# Surrogate-model predictions for possibly hypothetical materials

[ML-r²SCAN+rVV10] Cu₃VSe₄(100) (P4̄3m) with a Ta₂Te₃(201̄) (C2/m) overlayer, fit 2 (remark: this method failed a lab check): work of separation W_sep = 0.50 J/m²
[ML-r²SCAN+rVV10] SiO₂(101̄0) (P3₂21) with a ZnGeAs₂(101) (I4̄2d) overlayer (remark: this method failed a lab check): work of separation W_sep = 1.45 J/m²